Surrogate-model predictions for real and hypothetical materials (not simulated directly)

With ML-r2SCAN meta-GGA, we obtain for the (120) surface of Pb4GeMo2TeO13 (P21) an ionization energy of 6.1 eV.

With ML-r²SCAN+U, we obtain for the (0001) CuLa2KO4 surface (P-3m1, #164) an ionization energy of 2.5 eV.

With ML-r2SCAN meta-GGA, we obtain for the (10-14) CaSiCo2O6 surface (R-3, #148) an ionization energy of 5.5 eV.

Calculations on the (113) V2Mg6O9 surface (P-1, #2) with ML-r2SCAN meta-GGA yield an ionization energy of 2.8 eV.